Compound, Space group, Case, Method, Result
Ag1 H1 Lu2 O4, P21/m, temp. 300 K, ML-DFT (r2SCAN), lattice thermal conductivity without isotope scattering 6.0 W m-1 K-1
Ag2GaAlS4, I-4, -, ML-r2SCAN+rVV10, r2SCAN-BTE orientationally averaged lattice thermal conductivity at room temperature in the isotopically pure limit 0.90 W m-1 K-1
Li2 S1 Se1 Zn1, R3m, temperature: 300, ML-DFT (r2SCAN), r2SCAN-BTE orientationally averaged lattice thermal conductivity at room temperature in the isotopically pure limit 8.9 W m-1 K-1
Ge1 Sn3 Te4, Cm, -, ML-r2SCAN+rVV10, r2SCAN-BTE orientationally averaged lattice thermal conductivity at room temperature in the isotopically pure limit 1.55 W m-1 K-1
Ba1 P2 Zn2, I4/mcm, temp. 300 K, ML-DFT (r2SCAN), lattice thermal conductivity without isotope scattering 3.15 W m-1 K-1
Cr3 Ga3 Ni1 O11 Sr1, P-1, temp. 300 K, ML-r2SCAN+U, lattice thermal conductivity without isotope scattering 8.6 W m-1 K-1
C19H15N3O, P-1, at 300 K, ML-r2SCAN+rVV10, lattice thermal conductivity without isotope scattering 1.74 W m-1 K-1
B4 La3 O12 Tb1, R32, temp. 300 K, ML-DFT (r2SCAN), lattice thermal conductivity without isotope scattering 1.52 W m-1 K-1
Be3 S1 Se2, P21, temperature: 300, ML-r2SCAN+rVV10, r2SCAN-BTE orientationally averaged lattice thermal conductivity at room temperature in the isotopically pure limit 58 W m-1 K-1
MgCo2O4, Fd-3m, -, ML-DFT (r2SCAN), r2SCAN-BTE orientationally averaged lattice thermal conductivity at room temperature in the isotopically pure limit 69 W m-1 K-1
MgMnVI6, P42nm, at 300 K, ML-r2SCAN+U, lattice thermal conductivity without isotope scattering 1.29 W m-1 K-1
Mn3 O26 Sb3 Sn3 V6, P21/m, temp. 300 K, ML-r2SCAN+U, lattice thermal conductivity without isotope scattering 2.33 W m-1 K-1
Ce3Nd3Ga2Fe2Se14, P2, at 300 K, ML-r2SCAN+rVV10, lattice thermal conductivity without isotope scattering 0.81 W m-1 K-1
Rb2CdH4, I4/mmm, at 300 K, ML-DFT (r2SCAN), lattice thermal conductivity without isotope scattering 2.64 W m-1 K-1
Al1 As2 Ge4 In1, R3m, temperature: 300, ML-r2SCAN+rVV10, r2SCAN-BTE orientationally averaged lattice thermal conductivity at room temperature in the isotopically pure limit 24.5 W m-1 K-1
Ba3 O12 Se2 Sr3, P1, temp. 300 K, ML-DFT (r2SCAN), lattice thermal conductivity without isotope scattering 1.12 W m-1 K-1
YBO3 (yttrium borate), C2/c, temperature: 300, ML-DFT (r2SCAN), r2SCAN-BTE orientationally averaged lattice thermal conductivity at room temperature in the isotopically pure limit 7.4 W m-1 K-1
C6H6N4, P21/c, at 300 K, ML-DFT (r2SCAN), lattice thermal conductivity without isotope scattering 2.16 W m-1 K-1
LaCoO3 (lanthanum cobaltite), Pnma, temp. 300 K, ML-r2SCAN+U, lattice thermal conductivity without isotope scattering 5.2 W m-1 K-1
Ba3Zr2S7, Pnma, -, ML-r2SCAN+rVV10, r2SCAN-BTE orientationally averaged lattice thermal conductivity at room temperature in the isotopically pure limit 1.06 W m-1 K-1
MgInAsS, R3m, at 300 K, ML-r2SCAN+rVV10, lattice thermal conductivity without isotope scattering 14.1 W m-1 K-1
In7 Na7 Pd2 Rb2 S17, P-1, -, ML-r2SCAN+rVV10, r2SCAN-BTE orientationally averaged lattice thermal conductivity at room temperature in the isotopically pure limit 0.67 W m-1 K-1
SrCaMgZnNi4F16, P-1, at 300 K, ML-r2SCAN+U, lattice thermal conductivity without isotope scattering 2.40 W m-1 K-1
CaGe3O4, P-62c, at 300 K, ML-DFT (r2SCAN), lattice thermal conductivity without isotope scattering 6.1 W m-1 K-1
Ca8V6Fe2O19, Pnc2, -, ML-DFT (r2SCAN), r2SCAN-BTE orientationally averaged lattice thermal conductivity at room temperature in the isotopically pure limit 4.4 W m-1 K-1
C13H9BF2N2S, Cc, temp. 300 K, ML-DFT (r2SCAN), lattice thermal conductivity without isotope scattering 1.61 W m-1 K-1
CdBeSeS, R3m, -, ML-r2SCAN+rVV10, r2SCAN-BTE orientationally averaged lattice thermal conductivity at room temperature in the isotopically pure limit 11.8 W m-1 K-1
B1 F8 H8 N2 Sc1, Cmm2, temp. 300 K, ML-r2SCAN+rVV10, lattice thermal conductivity without isotope scattering 1.43 W m-1 K-1
ZnCaTe2, Pmn21, at 300 K, ML-r2SCAN+rVV10, lattice thermal conductivity without isotope scattering 2.56 W m-1 K-1
Ca4AsPO, I4mm, at 300 K, ML-DFT (r2SCAN), lattice thermal conductivity without isotope scattering 2.51 W m-1 K-1
NaAgIrF6, Ama2, -, ML-DFT (r2SCAN), r2SCAN-BTE orientationally averaged lattice thermal conductivity at room temperature in the isotopically pure limit 0.86 W m-1 K-1
Al1 Ba4 F24 Ga3 Na4, P4bm, temp. 300 K, ML-DFT (r2SCAN), lattice thermal conductivity without isotope scattering 0.95 W m-1 K-1